- monoclinic Si4O7Te in Cm: ML-r2SCAN+rVV10 enthalpy of formation -2.67 eV per atom